Al2CuSSe3 (#1) was studied in ML-r2SCAN, where its net spin moment equals 0.014 μB/atom.

Within ML-r2SCAN, RbTcO4 (I41/a) is found to have a net spin moment of 0.000 μB/atom.